Machine-learning estimates for real and hypothetical materials (not calculations):

KEuPSe4 (Pnma) | ML-r2SCAN+rVV10 | ΔH_f -1.14 eV/atom
osmium diboride/aluminum nitride (10-10) interface | ML-r²SCAN | interface energy 2.47 J m⁻²
hexagonal Ga (P63/mmc), Cu at infinite dilution | ML-r2SCAN+rVV10 | ΔH_sol (elemental solute reference) 0.31 eV
hexagonal Mg2SeS (P63mc) | ML-HSE06 | ΔH_f -1.50 eV/atom
orthorhombic BiAg3S3 (P212121), (010) facet, from the bulk band edges | ML-r²SCAN | E_vac − E_VBM 5.91 eV
lithium/4H-SiC(0001) interface | ML-r²SCAN | interface energy 1.21 J m⁻²
PbZr0.25Sn0.75O3/Sr0.5Pb0.5TiO3 interface, (001) orientation, at the in-plane lattice constant of SrSnO3 | an ML model of a dielectric-dependent hybrid+SOC (remark: this method failed a lab check) | ΔE_v (PbZr0.25Sn0.75O3 relative to Sr0.5Pb0.5TiO3) -0.29 eV
trigonal NiCoMnMo4B7N7SeS7Br3I3 (P3), (0001) facet | ML-r2SCAN+rVV10 | surface energy σ 0.11 J m⁻²
triclinic TbNiO3 (P-1), (-112) facet, from the bulk band edges | ML-r2SCAN+U (remark: 4f levels left out) | E_vac − E_VBM 6.14 eV
InPbF6 (Fm-3m) | ML-r²SCAN | shear modulus G 23.7 GPa
orthorhombic Zr5O2N4I4 (Pmm2) | ML-HSE06 | high-frequency dielectric constant ε_∞ 5.61
P4/mmm TiAl(101) on Pnma Ca2GeO4(010), fit 2 | ML-r2SCAN+rVV10 (remark: this method failed a lab check) | separation work 1.45 J m⁻²